Estimates from a network trained on simulations

a-ZrO$_2$ covered by MgPt by ML-DFT-r2SCAN (remark: a learned potential made the glass) => work of separation W$_{sep}$ without relaxation 2.23 J m-2